Within ML-r²SCAN with HSE06 band edges, a HfMo2 contact to AlGaN2(000-1) (remark: this method failed a lab check) is found to have an n-SBH of 1.20 eV. a-Al-Si-Sr-Hf-O-N (cation ratio Al:Si:Sr:Hf = 53:23:13:11, N/(N+O) = 0.22) was studied in ML-r²SCAN with HSE06's shift (remark: a learned potential made the glass; this method failed a lab check), where its predicted Tauc gap equals 4.83 eV. The (11-20) surface of Tl6AsP5 [P31m] was studied in ML-r²SCAN+rVV10, where its E_surf equals 0.45 J/m^2. The (100) surface plane of gallium mononitride (GaN) [F-43m] was studied in ML-r2SCAN, where its *COOH adsorption energy ΔE from r2SCAN equals -1.82 eV. the InxGa1−xAs (x = 0.25)–In0.625Al0.375As0.8125P0.1875 heterointerface, strained to GaAs (001) was studied in ML-HSE06 with spin–orbit coupling (remark: this method failed a lab check), where its valence-band offset (In0.25Ga0.75As minus In0.625Al0.375As0.8125P0.1875) equals 0.18 eV. Within ML-r²SCAN+rVV10, Ba3Zn3Cd3Ge2Se8 [P2/m] is found to have a formation energy from the elements of -1.11 eV/atom. Within ML-r²SCAN+D3, a-Si–Te–Se (19 at.% Si, 7 at.% Te and 74 at.% Se) (remark: a learned potential made the glass) is found to have a predicted band gap Eg excluding band-tail states of 1.75 eV. Within ML-r²SCAN+rVV10, ZrTiSnWO8 [I-4] is found to have a bulk modulus K of 130 GPa. Within ML-r2SCAN, amorphous SiO2/HfO2 with an oxide layer of 50% La and 50% Zr (remark: a learned potential made the glass; this method failed a lab check; the HfO2 is largely crystalline) is found to have a Vt shift of -0.400 V. Within ML-r²SCAN+D4, BiLaS3 (bismuth lanthanum sulfide) [P21/c] is found to have a bulk modulus K of 46.1 GPa. Within ML-HSE06 with spin–orbit coupling, the indium phosphide–In0.1875Al0.0625Ga0.75As heterointerface, strained to GaSb (001) (remark: this method failed a lab check) is found to have a valence-band offset (InP minus In0.1875Al0.0625Ga0.75As) of -0.49 eV. the calcium hafnate–BaZrxTi1−xO3 (x = 0.5) heterointerface, strained to KTa0.75Nb0.25O3 (001) was studied in an ML model of a dielectric-dependent hybrid with spin–orbit coupling (remark: this method failed a lab check), where its conduction-band offset (BaZr0.5Ti0.5O3 minus CaHfO3) equals -2.21 eV. Within ML-LDA, the (10-12) surface plane of titanium diboride (TiB2) [P6/mmm] is found to have a workfunction of 4.27 eV. C2H8NCuO6P2 [P-1] was studied in ML-r²SCAN+rVV10, where its hole effective mass equals 16.4 m0. Within ML-r²SCAN+rVV10, Ba2PdIn [R-3m] is found to have a modulus of rigidity of 4.02 GPa. BeZnPb4F12 (beryllium zinc lead fluoride) [C2] was studied in ML-r²SCAN+rVV10, where its bulk modulus K equals 58 GPa.